crystal  method  remark  ΦBn [eV]
Zr3Si2/diamond(100) stack  ML-r²SCAN with HSE06 band edges  this method failed a lab check  3.95
PtZn/InAlAs2(001) stack  ML-r²SCAN with HSE06 band edges  this method failed a lab check  0.56
Ta2Co/GaN(0001) stack  ML-r²SCAN with HSE06 band edges  this method failed a lab check  0.46
Zr3Ir/diamond(111) stack  ML-r²SCAN with HSE06 band edges  this method failed a lab check  4.04
CaMg2/4H-SiC(000-1) stack  ML-r²SCAN with HSE06 band edges  this method failed a lab check  2.13
Ta2Co on SiGe(110)  ML-r²SCAN with HSE06 band edges  this method failed a lab check  0.65
V3Si/diamond(100) stack  ML-r²SCAN with HSE06 band edges  this method failed a lab check  3.73
VAu2 on InGaAs2(001)  ML-r²SCAN with HSE06 band edges  this method failed a lab check  0.01
Ti3Au/AlN(10-10) stack  ML-r²SCAN with HSE06 band edges  this method failed a lab check  2.39
Ca2N/Cd2SeTe(001) stack  ML-r²SCAN with HSE06 band edges  this method failed a lab check  -0.32
PtAl2/BeTe(001) stack  ML-r²SCAN with HSE06 band edges  this method failed a lab check  1.79
PdSn/AlGaN2(0001) stack  ML-r²SCAN with HSE06 band edges  this method failed a lab check  1.73
WB on diamond(110)  ML-r²SCAN with HSE06 band edges  this method failed a lab check  4.48
NbH2/GaN(0001) stack  ML-r²SCAN with HSE06 band edges  this method failed a lab check  1.13
YPt3/AlGaN2(0001) stack  ML-r²SCAN with HSE06 band edges  this method failed a lab check  2.05
Zr5Te4 on BAs(001)  ML-r²SCAN with HSE06 band edges  this method failed a lab check  1.25